Properties predicted by machine learning for real and hypothetical materials:

ML-DFT-r2SCAN run on BaNiSi2 in Cmcm finished: electron-phonon resistivity at 300 K = 38.1 μΩ cm
ML-DFT-PBEsol run on HfSi3Zr2 in R-3m finished: electron-phonon resistivity at 300 K = 20.0 μΩ cm
ML-PBEsol + spin-orbit coupling run on CrMo3 in P2/m finished: electron-phonon resistivity at 300 K = 10.2 μΩ cm
ML-DFT-r2SCAN run on Ti2Hg2N in P-3m1 finished: electron-phonon resistivity at 300 K = 19.6 μΩ cm
ML-DFT-r2SCAN run on Ho3Ni2P4 in C2/m finished: electron-phonon resistivity at 300 K = 41.8 μΩ cm
ML-DFT-PBEsol run on La3PdSc in C2/m finished: electron-phonon resistivity at 300 K = 167 μΩ cm
ML-DFT-PBEsol run on LaTa4Ti4Zn10Pd in P4mm finished: electron-phonon resistivity at 300 K = 38.9 μΩ cm
ML-DFT-r2SCAN run on MgPdAuSn in F-43m finished: electron-phonon resistivity at 300 K = 14.6 μΩ cm
ML-PBEsol + spin-orbit coupling run on Sc9Ga4Sb2Se3 in C2 finished: electron-phonon resistivity at 300 K = 78 μΩ cm
ML-DFT-r2SCAN run on Mn3Zn11 in Immm finished: electron-phonon resistivity at 300 K = 34.4 μΩ cm
ML-DFT-PBEsol run on Ti7CrFe9P4 in P3m1 finished: electron-phonon resistivity at 300 K = 82 μΩ cm
ML-DFT-r2SCAN run on AlCuZr4 in I422 finished: electron-phonon resistivity at 300 K = 105 μΩ cm